According to ML-r²SCAN+rVV10, monolayer WSSe (S side down) on Ir(110) has a unrelaxed work of separation of 1.72 J/m².
At the ML-r²SCAN+rVV10 level, the Au(100)–1L BiOBr interface shows a unrelaxed work of separation of 0.41 J/m².
At the ML-r²SCAN+rVV10 level, the Rh(111)–1L PdS₂ interface shows a unrelaxed work of separation of 2.08 J/m².
According to ML-r²SCAN+rVV10, the Nb₂CS₂–1L MoSSe (Se side down) interface has a unrelaxed work of separation of 0.36 J/m².
According to ML-r²SCAN+rVV10, the VSe₂–1L TiS₃ interface has a unrelaxed work of separation of 0.31 J/m².
According to ML-r²SCAN+rVV10, the VN(100)–1L SnO interface has a unrelaxed work of separation of 0.56 J/m².
According to ML-r²SCAN+rVV10, the Pd(110)–1L SnO interface has a unrelaxed work of separation of 2.58 J/m².
According to ML-r²SCAN+rVV10, the Td-MoTe₂–1L SnS interface has a unrelaxed work of separation of 0.33 J/m².
According to ML-r²SCAN+rVV10, the Pd(110)–1L antimonene interface has a unrelaxed work of separation of 3.13 J/m².
At the ML-r²SCAN+rVV10 level, the TaN(110)–1L Bi₂Se₃ interface shows a unrelaxed work of separation of 4.51 J/m².
At the ML-r²SCAN+rVV10 level, the NiTe₂–1L WS₂ interface shows a unrelaxed work of separation of 0.29 J/m².
According to ML-r²SCAN+rVV10, the As(0001)–1L α-In₂Se₃ (octahedral In down) interface has a unrelaxed work of separation of 0.29 J/m².